Estimates for ideal, clean interfaces

{"compound": "body-centered cubic Ta(110) on a monoclinic Zn2V2O7(110) substrate", "method": "estimated r2SCAN+rVV10", "remark": "this method failed a lab check: work of separation", "work per unit area to separate the interface into two free surfaces [J/m²]": 3.1}
{"compound": "tetragonal Ti2N(111) on a MAX-phase Zr2InN(0001) substrate", "method": "estimated r2SCAN+rVV10", "work per unit area to separate the interface into two free surfaces [J/m²]": 3.8}
{"compound": "AlB2-type ThNi2(10-10) on a monoclinic ZrTe3(10-1) substrate", "method": "estimated r2SCAN+rVV10", "work per unit area to separate the interface into two free surfaces [J/m²]": 2.9}
{"compound": "cubic FeCo(110) on an orthorhombic La2TiO5(001) substrate", "method": "estimated r2SCAN+rVV10", "remark": "this method failed a lab check: work of separation", "work per unit area to separate the interface into two free surfaces [J/m²]": 1.5}
{"compound": "tetragonal Ti2N(111) on a rhombohedral RbDyO2(0001) substrate", "method": "estimated r2SCAN+rVV10", "remark": "this method failed a lab check: work of separation", "work per unit area to separate the interface into two free surfaces [J/m²]": 0.5}
{"compound": "orthorhombic perovskite BaTiO3(100) on a chalcopyrite MgGeP2(001) substrate", "method": "estimated r2SCAN+rVV10", "work per unit area to separate the interface into two free surfaces [J/m²]": 1.1}
{"compound": "P63/mmc Sm(0001) on I4/mcm Cr5B3(101)", "method": "estimated r2SCAN+rVV10", "work per unit area to separate the interface into two free surfaces [J/m²]": 3.9}
{"compound": "Fm-3m Rb2Te(110) on Pmc21 ScAlN2(010) [wurtzite (10-10)]", "method": "estimated r2SCAN+rVV10", "work per unit area to separate the interface into two free surfaces [J/m²]": 0.8}
{"compound": "P21/c MoO2(100) on I4/mcm Nb5Ge3(101)", "method": "estimated r2SCAN+rVV10", "work per unit area to separate the interface into two free surfaces [J/m²]": 2.8}
{"compound": "Co(0001) on a Ni2B(101) (CuAl2 type) substrate", "method": "estimated r2SCAN+rVV10", "remark": "this method has passed no lab check, and failed one on pairs that react", "reversible work per unit area to separate the interface into two free surfaces [J/m²]": 4.1}
{"compound": "tetragonal TiSb2(101) on a tetragonal Cu2ZnGeS4(110) substrate", "method": "estimated r2SCAN+rVV10", "remark": "this method failed a lab check: work of separation", "work per unit area to separate the interface into two free surfaces [J/m²]": 0.9}
{"compound": "tetragonal TiSb2(112) on an orthorhombic FeP2(010) substrate", "method": "estimated r2SCAN+rVV10", "remark": "this method failed a lab check: work of separation", "work per unit area to separate the interface into two free surfaces [J/m²]": 2}
{"compound": "orthorhombic InPO4(112) on a cubic KCl(100) substrate", "method": "estimated r2SCAN+rVV10", "work per unit area to separate the interface into two free surfaces [J/m²]": 0.4}
{"compound": "cubic TaC(100) on a cubic NaCl(100) substrate", "method": "estimated r2SCAN+rVV10", "remark": "this method failed a lab check: work of separation", "work per unit area to separate the interface into two free surfaces [J/m²]": 0.4}
{"compound": "Fm-3m PtSn2(110) on Pnma Sb2S3(100)", "method": "estimated r2SCAN+rVV10", "remark": "this method failed a lab check: work of separation", "work per unit area to separate the interface into two free surfaces [J/m²]": 0.4}
{"compound": "Pm-3m YbIn(111) on Pnma SrCaSn(100)", "method": "estimated r2SCAN+rVV10", "remark": "this method failed a lab check: work of separation", "work per unit area to separate the interface into two free surfaces [J/m²]": 1.6}
{"compound": "orthorhombic LaRh(010) on an orthorhombic LaBO3(100) substrate", "method": "estimated r2SCAN+rVV10", "remark": "this method failed a lab check: work of separation", "work per unit area to separate the interface into two free surfaces [J/m²]": 1.1}
{"compound": "rhombohedral LaCuO2(11-20) on a matlockite-type BaHCl(001) substrate", "method": "estimated r2SCAN+rVV10", "work per unit area to separate the interface into two free surfaces [J/m²]": 0.3}
{"compound": "orthorhombic PtSi(100) on an orthorhombic LaYO3(110) substrate", "method": "estimated r2SCAN+rVV10", "remark": "this method failed a lab check: work of separation", "work per unit area to separate the interface into two free surfaces [J/m²]": 2.2}
{"compound": "D0a Cu3Al(100) on a cubic Laves phase LuIr2(111) substrate", "method": "estimated r2SCAN+rVV10", "work per unit area to separate the interface into two free surfaces [J/m²]": 4}
{"compound": "Pm-3m FeCo(110) on R-3 CaSnO3(01-12)", "method": "estimated r2SCAN+rVV10", "remark": "this method failed a lab check: work of separation", "work per unit area to separate the interface into two free surfaces [J/m²]": 1.7}
{"compound": "P63/mmc Ti(10-10) on P4/mbm Mo3B2(110)", "method": "estimated r2SCAN+rVV10", "work per unit area to separate the interface into two free surfaces [J/m²]": 5.9}
{"compound": "orthorhombic CuTe(001) on a tetragonal La2O2Te(101) substrate", "method": "estimated r2SCAN+rVV10", "remark": "this method failed a lab check: work of separation", "work per unit area to separate the interface into two free surfaces [J/m²]": 0.5}
{"compound": "cubic YbHg(110) on a cubic Ir(110) substrate", "method": "estimated r2SCAN+rVV10", "work per unit area to separate the interface into two free surfaces [J/m²]": 3.5}